Surrogate-model predictions

Within ML-r2SCAN, Au diffusing interstitially in Hf1 O2 in Pca2$_1$ (polar orthorhombic, q = +1) is found to have a migration barrier of 1.21 eV.

Ca migration by the interstitial mechanism in YF3 in Pnma (orthorhombic, charge +2) was studied in surrogate HSE06, where its migration barrier equals 1.74 eV.